These calculated values have been blurred a little, so none is exact

{"compound": "GaAs (gallium arsenide)", "system": "vacancy–In defect pair (V_Ga–In_Ga)", "method": "approximate hybrid DFT (HSE06)", "remark": "In_Ga–v_Ga can rearrange into a lower defect", "transition level below conduction band (-2/-3) [eV]": 0.46}
{"compound": "α-quartz SiO2", "space_group": "P3221", "system": "N on O's site next to a vacancy of O", "method": "approximate hybrid DFT (HSE06)", "remark": "N_O–v_O(+1) has rearranged away from the named sites; N_O–v_O(0) has rearranged away from the named sites", "transition level below conduction band (+1/0) [eV]": 4.2}
{"compound": "zinc-blende GaP", "space_group": "F-43m", "system": "Ga vacancy", "method": "approximate hybrid DFT (HSE06)", "remark": "v_Ga can rearrange into a lower defect", "transition level below conduction band (-1/-2) [eV]": 2.04}
{"compound": "h-boron nitride", "space_group": "P63/mmc", "system": "C–B defect pair (C_N–B_N)", "method": "approximate hybrid DFT (HSE06)", "remark": "B_N–C_N(-3) may not be converged", "transition level below conduction band (-2/-3) [eV]": 0.02}